# Approximate values from a learned model

Q: What does ML-r2SCAN meta-GGA give for orthorhombic Sr(OH)Br in Pnma?
A: The reflectance below the gap is 0.068.

Task: estimate the ML-HSE06 hybrid DFT result for FeAsTe in Pbca.
Answer: reflectance below the gap 0.399

Q: What does ML-r2SCAN+U and HSE06 give for monoclinic VFe2Sn2P2O12 in C2/c?
A: The reflectance below the gap is 0.111.

Task: estimate the ML-r2SCAN meta-GGA result for Al2AsP in I-42d.
Answer: reflectance below the gap 0.225